# Properties predicted by machine learning for possibly hypothetical materials

When Bi2GaSnTe6 [P-3m1, #164] is calculated with ML-r2SCAN+rVV10, the estimated band gap is 0.00 eV.

We ran ML-r2SCAN+rVV10 on Li2KVTe3S [Pnma, #62] and found that its estimated band gap is 0.92 eV.